compound & method & remark & result \\
\hline
AgNbO3/Sr0.5Ba0.5TiO3 heterojunction on SrHfO3(001) & an ML model of a dielectric-dependent hybrid+SOC & this method failed a lab check & ΔEv (AgNbO3 relative to Ba0.5Sr0.5TiO3) 0.39 eV \\
PbGe0.25Hf0.75O3/KNb0.25Ta0.75O3 heterojunction on PbTiO3(001) & an ML model of a dielectric-dependent hybrid+SOC & this method failed a lab check & ΔEv (PbHf0.75Ge0.25O3 relative to KTa0.75Nb0.25O3) 0.98 eV \\
β-Al1.5In0.25Ga0.25O3/β-Al0.75In0.5Ga0.75O3 heterojunction on β-AlIn0.5Ga0.5O3(010) & an ML model of a dielectric-dependent hybrid+SOC & this method failed a lab check & ΔEv (β-Al1.5In0.25Ga0.25O3 relative to β-Al0.75In0.5Ga0.75O3) -0.21 eV \\
β-Ga2O3/β-Ga0.75Al1.25O3 heterojunction on β-Ga2O3(−201) & an ML model of a dielectric-dependent hybrid+SOC & this method failed a lab check & ΔEv (β-Ga2O3 relative to β-Al1.25Ga0.75O3) 0.27 eV \\
β-AlGa0.75In0.25O3/β-Al0.75In0.5Ga0.75O3 heterojunction on β-Al1.5Ga0.5O3(−201) & an ML model of a dielectric-dependent hybrid+SOC & this method failed a lab check & ΔEv (β-AlIn0.25Ga0.75O3 relative to β-Al0.75In0.5Ga0.75O3) -0.37 eV \\
β-Ga0.75Al1.25O3/β-Ga1.5Al0.5O3 heterojunction on β-Al0.25In0.25Ga1.5O3(010) & an ML model of a dielectric-dependent hybrid+SOC & this method failed a lab check & ΔEv (β-Al1.25Ga0.75O3 relative to β-Al0.5Ga1.5O3) -0.14 eV \\
SrSn0.75Ge0.25O3/Sr0.5Pb0.5Sn0.75Ge0.25O3 on K0.5Ag0.5Ta0.75Sb0.25O3(001) & an ML model of a dielectric-dependent hybrid+SOC & this method failed a lab check & ΔEv (SrSn0.75Ge0.25O3 relative to Sr0.5Pb0.5Sn0.75Ge0.25O3) -1.03 eV \\
β-In0.25Al0.75GaO3/β-Ga0.75Al1.25O3 heterojunction on β-Al0.25In0.25Ga1.5O3(−201) & an ML model of a dielectric-dependent hybrid+SOC & this method failed a lab check & ΔEv (β-Al0.75In0.25GaO3 relative to β-Al1.25Ga0.75O3) 0.29 eV \\
LaIn0.25Sc0.75O3/SrHf0.75Zr0.25O3 heterojunction on BaZr0.75Sn0.25O3(001) & an ML model of a dielectric-dependent hybrid+SOC & this method failed a lab check & ΔEv (LaSc0.75In0.25O3 relative to SrZr0.25Hf0.75O3) 0.50 eV \\
KTaO3/Ca0.5Pb0.5ZrO3 on PbHf0.75Sn0.25O3(001) & an ML model of a dielectric-dependent hybrid+SOC & this method failed a lab check & ΔEv (KTaO3 relative to Ca0.5Pb0.5ZrO3) -0.84 eV \\
β-Ga1.5In0.5O3/β-Ga1.75In0.25O3 heterojunction on β-Ga2O3(001) & an ML model of a dielectric-dependent hybrid+SOC & this method failed a lab check & ΔEv (β-In0.5Ga1.5O3 relative to β-In0.25Ga1.75O3) 0.11 eV \\
SrTiO3/SrSnO3 heterojunction on KSbO3(001) & an ML model of a dielectric-dependent hybrid+SOC & this method failed a lab check & ΔEv (SrTiO3 relative to SrSnO3) 1.02 eV \\
NaTaO3/SrGeO3 on SrTiO3(001) & an ML model of a dielectric-dependent hybrid+SOC & this method failed a lab check & ΔEv (NaTaO3 relative to SrGeO3) -0.50 eV \\
BiAl0.75Sc0.25O3/Ba0.5Sr0.5TiO3 on GdScO3(001) & an ML model of a dielectric-dependent hybrid+SOC & this method failed a lab check & ΔEv (BiAl0.75Sc0.25O3 relative to Ba0.5Sr0.5TiO3) 0.43 eV \\
BaTiO3/K0.5Na0.5Ta0.5Nb0.5O3 heterojunction on KNbO3(001) & an ML model of a dielectric-dependent hybrid+SOC & this method failed a lab check & ΔEv (BaTiO3 relative to K0.5Na0.5Ta0.5Nb0.5O3) 0.25 eV \\
β-Ga1.25Al0.75O3/β-Ga0.5Al1.5O3 heterojunction on β-Ga2O3(010) & an ML model of a dielectric-dependent hybrid+SOC & this method failed a lab check & ΔEv (β-Al0.75Ga1.25O3 relative to β-Al1.5Ga0.5O3) 0.15 eV \\
β-Ga1.75In0.25O3/β-AlGa0.75In0.25O3 heterojunction on β-Al0.5In0.25Ga1.25O3(−201) & an ML model of a dielectric-dependent hybrid+SOC & this method failed a lab check & ΔEv (β-In0.25Ga1.75O3 relative to β-AlIn0.25Ga0.75O3) 0.19 eV \\
β-In0.25Ga1.75O3/β-Al1.5In0.5O3 on β-Ga2O3(001) & an ML model of a dielectric-dependent hybrid+SOC & this method failed a lab check & ΔEv (β-In0.25Ga1.75O3 relative to β-Al1.5In0.5O3) 0.28 eV \\
CaTiO3/LaSc0.75Ga0.25O3 heterojunction on BiScO3(001) & an ML model of a dielectric-dependent hybrid+SOC & this method failed a lab check & ΔEv (CaTiO3 relative to LaGa0.25Sc0.75O3) 0.25 eV \\
β-In2O3/β-AlGaO3 heterojunction on β-Ga2O3(−201) & an ML model of a dielectric-dependent hybrid+SOC & this method failed a lab check & ΔEv (β-In2O3 relative to β-AlGaO3) 0.81 eV \\
AgSb0.5Nb0.5O3/NaSb0.5Nb0.5O3 heterojunction on SrTiO3(001) & an ML model of a dielectric-dependent hybrid+SOC & this method failed a lab check & ΔEv (AgNb0.5Sb0.5O3 relative to NaNb0.5Sb0.5O3) 1.03 eV \\
β-Al1.25In0.5Ga0.25O3/β-Ga1.5In0.5O3 heterojunction on β-Al1.25In0.5Ga0.25O3(010) & an ML model of a dielectric-dependent hybrid+SOC & this method failed a lab check & ΔEv (β-Al1.25In0.5Ga0.25O3 relative to β-In0.5Ga1.5O3) -0.20 eV \\
SrHf0.25Ti0.75O3/KTa0.5Sb0.5O3 on Ba0.5Pb0.5Hf0.5Ti0.5O3(001) & an ML model of a dielectric-dependent hybrid+SOC & this method failed a lab check & ΔEv (SrHf0.25Ti0.75O3 relative to KTa0.5Sb0.5O3) 0.54 eV \\
β-Al1.25In0.25Ga0.5O3/β-Al0.5In0.25Ga1.25O3 heterojunction on β-Ga2O3(001) & an ML model of a dielectric-dependent hybrid+SOC & this method failed a lab check & ΔEv (β-Al1.25In0.25Ga0.5O3 relative to β-Al0.5In0.25Ga1.25O3) -0.28 eV \\
β-Al0.25In0.25Ga1.5O3/β-AlIn0.25Ga0.75O3 on β-Al1.25In0.25Ga0.5O3(−201) & an ML model of a dielectric-dependent hybrid+SOC & this method failed a lab check & ΔEv (β-Al0.25In0.25Ga1.5O3 relative to β-AlIn0.25Ga0.75O3) 0.18 eV \\
Pb0.5Ba0.5ZrO3/AgSb0.75Ta0.25O3 heterojunction on La0.5Bi0.5ScO3(001) & an ML model of a dielectric-dependent hybrid+SOC & this method failed a lab check & ΔEv (Ba0.5Pb0.5ZrO3 relative to AgTa0.25Sb0.75O3) 0.19 eV \\
β-Al0.25In0.5Ga1.25O3/β-In0.5Ga1.5O3 on β-Al0.75Ga1.25O3(001) & an ML model of a dielectric-dependent hybrid+SOC & this method failed a lab check & ΔEv (β-Al0.25In0.5Ga1.25O3 relative to β-In0.5Ga1.5O3) 0.06 eV \\
SrSn0.75Zr0.25O3/LaScO3 heterojunction on BaZr0.5Sn0.5O3(001) & an ML model of a dielectric-dependent hybrid+SOC & this method failed a lab check & ΔEv (SrZr0.25Sn0.75O3 relative to LaScO3) -0.55 eV \\
LaAl0.5Lu0.5O3/PbZrO3 on SrTiO3(001) & an ML model of a dielectric-dependent hybrid+SOC & this method failed a lab check & ΔEv (LaAl0.5Lu0.5O3 relative to PbZrO3) -0.60 eV \\
β-Al1.5In0.25Ga0.25O3/β-Al0.5In0.25Ga1.25O3 heterojunction on β-Ga2O3(001) & an ML model of a dielectric-dependent hybrid+SOC & this method failed a lab check & ΔEv (β-Al1.5In0.25Ga0.25O3 relative to β-Al0.5In0.25Ga1.25O3) -0.35 eV \\
KNbO3/BiScO3 heterojunction on NaNbO3(001) & an ML model of a dielectric-dependent hybrid+SOC & this method failed a lab check & ΔEv (KNbO3 relative to BiScO3) -0.98 eV \\
LaY0.75Al0.25O3/LaAlO3 heterojunction on SrTiO3(001) & an ML model of a dielectric-dependent hybrid+SOC & this method failed a lab check & ΔEv (LaAl0.25Y0.75O3 relative to LaAlO3) 0.00 eV \\